# Machine-learning estimates

When amorphous Si0.9Zn0.1O1.9 on monolayer MoSe2 is calculated with ML-r2SCAN with hybrid band edges (remark: a learned potential made the glass; this method failed a lab check), the conduction-edge offset (Si₀.₉Zn₀.₁O₁.₉ relative to MoSe₂) is 2.17 eV.

We ran ML-r2SCAN with HSE06's shift on amorphous Al₂O₃–Na₂O (81 mol% Al₂O₃, 19 mol% Na₂O) (remark: a learned potential made the glass; this method failed a lab check) and found that its estimated Tauc optical gap is 5.27 eV.

When Mg₃Nd₂O₆ (space group I4/mmm, No. 139) is calculated with ML-r2SCAN, the E_form is -3.15 eV atom⁻¹.

We ran ML-r2SCAN+rVV10 on Np₄HgTe₄P (space group P4/m, No. 83) and found that its ħω_p is 1.22 eV.

We ran ML-r2SCAN with hybrid band edges on amorphous Ga0.6Hf0.4O1.24N0.31 on SiGe3 (remark: a learned potential made the glass; this method failed a lab check) and found that its conduction-edge offset (Ga₀.₆Hf₀.₄O₁.₂₄N₀.₃₁ relative to SiGe₃) is 1.04 eV.

We ran ML-r2SCAN+rVV10 with HSE06 band edges on the PrMg (110) [Pm-3m]/Si₂CN₄ (100) [Aea2] interface (remark: this method failed a lab check; 4f levels left out) and found that its Φ_Bn is 2.47 eV.

When Mg₅GeP₂ (space group Pnma, No. 62) is calculated with ML-HSE06, the E_form is -0.55 eV atom⁻¹.

We ran ML-HSE06+D3 on TlB3O5 (space group C2/c) and found that its estimated bandgap energy is 5.08 eV.

When Cu2MnAsSe4 (space group I-42m) is calculated with ML-r2SCAN (remark: without LO-TO splitting), the highest phonon wavenumber at q = 0 (without LO–TO splitting) is 249 cm⁻¹.

We ran ML-r2SCAN on Ce₃Mn₄Ge₄ (space group Immm, No. 71) and found that its E_form is -0.61 eV atom⁻¹.

When amorphous SiO₂–Nb₂O₅ (71 mol% SiO₂, 29 mol% Nb₂O₅) is calculated with ML-r2SCAN with HSE06's shift (remark: a learned potential made the glass; this method failed a lab check), the estimated Tauc optical gap is 4.62 eV.

When Na₂MgS₂ (space group Ibam, No. 72) is calculated with ML-r2SCAN+rVV10, the CBM effective mass is 0.30 m_0.

When In0.5625Ga0.4375As/In0.3125Al0.6875As on In0.375Ga0.625As(001) is calculated with ML-HSE06 with spin–orbit coupling (remark: this method failed a lab check), the valence band offset E_v(In₀.₅₆₂₅Ga₀.₄₃₇₅As) − E_v(In₀.₃₁₂₅Al₀.₆₈₇₅As) is 0.40 eV.

When Be2Ge3O8 (space group P4332) is calculated with ML-G0W0 with spin-orbit coupling, the estimated bandgap energy is 6.52 eV.

We ran ML-r2SCAN on CsInTe₂Se₆ (space group R3, No. 146) (at T = 300 K) and found that its κ_lat without phonon-isotope scattering is 0.49 W/mK.

We ran ML-r2SCAN on the Ag–Nb antisite pair in NbAg₂ (space group P6₂22, No. 180) (charge: 0) and found that its total energy change on exchanging the positions of two nearby atoms is 1.06 eV.